Surrogate-model predictions

Within ML-estimated r2SCAN+rVV10, the silicon carbide (110) (F-43m)/AgLaOS(001) interface is found to have a work of interfacial separation of 1.65 J m⁻².
the AlGaAs₂(112) [zincblende (110)]/Ca₃PN(110) interface was studied in ML-estimated r2SCAN+rVV10, where its work of interfacial separation equals 1.02 J m⁻².
Within ML-estimated r2SCAN+rVV10, the zirconium tritelluride (001)/trigonal germanium dioxide (10-11) interface (remark: this method failed a lab check: work of separation) is found to have a work of interfacial separation of 0.38 J m⁻².
the CoGa₃(001)/cesium auride (100) interface was studied in ML-estimated r2SCAN+rVV10 (remark: this method failed a lab check: work of separation), where its work of interfacial separation equals 1.44 J m⁻².
the Ta₃B₂(100)/vanadium(100) interface was studied in ML-estimated r2SCAN+rVV10, where its work of interfacial separation equals 5.37 J m⁻².
Within ML-estimated r2SCAN+rVV10, I4/mmm TiAl3(001) on Pm-3m LaAlO3(100) (remark: this method failed a lab check: work of separation) is found to have a work of interfacial separation of 2.19 J m⁻².
Within ML-estimated r2SCAN+rVV10, the gallium(010)/cobalt disilicide (111) interface (remark: this method has passed no lab check, and failed one on pairs that react) is found to have a work of separation (WoS) of 2.57 J m⁻².
the lanthanum monotelluride (100)/MgPSe₃(0001) interface was studied in ML-estimated r2SCAN+rVV10 (remark: this method failed a lab check: work of separation), where its work of interfacial separation equals 1.17 J m⁻².